Surrogate-model predictions

W(i)^+4 in β-Ga2O3 was studied in estimated r2SCAN, where its kinetic barrier to long-range diffusion equals 1.45 eV.